Values estimated by a neural network (not first-principles results):

amorphous Si60Fe40 oxynitride with 18% N
functional: ML-r²SCAN with HSE06's shift
remark: a learned potential made the glass; this method failed a lab check
predicted Tauc bandgap Eg: 4.23 eV

Ba2Ca6Mg (401) in C2/m, no. 12
functional: ML-r2SCAN
work function φ: 2.70 eV

Co3RuAl4 in Im-3m, no. 229, neutral cobalt vacancy defect (Vac_Co), Co-rich limit
functional: ML-r2SCAN
ΔEf: 1.37 eV

Ir19I17Si25 in I-4m2, no. 119
functional: ML-r2SCAN
formation energy per atom: -0.46 eV/atom

amorphous Sn0.6Ga0.32Ge0.08Ox
functional: ML-r2SCAN
remark: a learned potential made the glass
static relative permittivity εr: 13.4

crystalline MoW on amorphous Al2O3
functional: ML-r2SCAN
remark: a learned potential made the glass
rigid work of separation: 2.18 J/m^2

ErPt2/4H-SiC(000-1) contact
functional: ML-r²SCAN with HSE06 band edges
remark: this method failed a lab check; 4f levels left out
Schottky barrier height for electrons: 1.08 eV

CsBiO3 in Pm-3m, (100) surface
functional: ML-r2SCAN
work function φ: 4.92 eV

ScSi(010) [Cmcm] on TlI(010) [Cmcm]
functional: ML-r²SCAN+rVV10
remark: this method failed a lab check
interfacial work of separation: 0.70 J/m^2

amorphous Co31Te69
functional: ML-r²SCAN+rVV10
remark: a learned potential made the glass
tensile modulus: 30.7 GPa

K3Ag3W2O6F6 in P-1
functional: ML-r²SCAN+rVV10
bulk modulus K: 52 GPa

MgCoIO6 in P1, no. 1
functional: ML-r2SCAN
mh*: 10.3 mₑ

Li5AlHF7 in P2_13, no. 198
functional: ML-r2SCAN
mh*: 18.7 mₑ

YPtAlO5 (010) in Pbam, no. 55, from the bulk band edges
functional: ML-HSE06
ionization energy: 7.59 eV

In4P2Te3 in I4_1, no. 80
functional: ML-r²SCAN+rVV10
electron band mass: 0.115 mₑ

graphite contact to MoSSe monolayer (S side down)
functional: ML-r²SCAN+rVV10
unrelaxed W_sep: 0.33 J/m^2

GaBF4 in I-42m
functional: ML-HSE06
predicted energy gap: 6.09 eV

TiO2 in Pbca, no. 61, niobium substituting for titanium (Nb_Ti)
functional: ML-r²SCAN with HSE06 band edges
remark: further charges may be stable
(+1/0) donor level above the valence band: 3.70 eV

MnGaAlTe2Se2 in C2
functional: ML-r²SCAN+rVV10
mh*: 1.14 mₑ

Ir2Co5SiB2 in P4/mbm, no. 127
functional: ML-r2SCAN
shear modulus of elasticity: 115 GPa

RhP2 in P2_1/c, no. 14, bismuth substituting for phosphorus (Bi_P)
functional: ML-HSE06
remark: further charges may be stable
(0/−1) acceptor level above the valence band: 0.77 eV

LiMnCu6 (221) in Fm-3m, no. 225
functional: ML-r2SCAN
E_surf: 1.46 J/m^2

amorphous Ti-B-O-N (cation ratio Ti:B = 75:25, N/(N+O) = 0.5)
functional: ML-r²SCAN+rVV10
remark: a learned potential made the glass
formation energy per atom: -2.16 eV/atom

Ni3Sb/CdTe(001) contact
functional: ML-r²SCAN with HSE06 band edges
remark: this method failed a lab check
Schottky barrier height for electrons: 0.40 eV

Mg2SnPbS4 in P31m, no. 157
functional: ML-r²SCAN+rVV10
formation energy per atom: -1.07 eV/atom

Ti3GaC2 in P63/mmc
functional: ML-r2SCAN
ρ(300 K): 18.5 μΩ cm

Ti(0001)/W2C(101) interface
functional: ML-r²SCAN+rVV10
remark: this method failed a lab check
interfacial work of separation: 5.44 J/m^2

Cs2OsO3 in C2/m, no. 12
functional: ML-r2SCAN
predicted energy gap: 1.45 eV

Ir3RuW8O24 in P2_1/c, no. 14
functional: ML-HSE06
predicted energy gap: 0.54 eV

Zr2Al3 in P4/m, no. 83
functional: ML-r2SCAN
Drude plasma energy ħΩ_p: 3.46 eV

ZnFe3Co3Sn2 in Fm-3m, no. 225
functional: ML-PBEsol + spin-orbit coupling
ρ(300 K): 16.9 μΩ cm

MgZr2Sn (100) in I4/mmm, no. 139
functional: ML-r2SCAN
work function φ: 3.80 eV